# Learned estimates of DFT results (not first-principles results)

We ran ML-r2SCAN on CuMg2Sc6 (P-3m1) and found that its estimated VBM–CBM gap is 0.00 eV.

When Sb solute in Ru at 600 K is calculated with ML-r2SCAN, the GB segregation free energy is -0.78 eV.